{"formula": "Np2VFe2W3O20", "sg": "P-1, #2", "xc": "ML-r2SCAN+rVV10", "hole mass (along c) [m_e]": 20.7}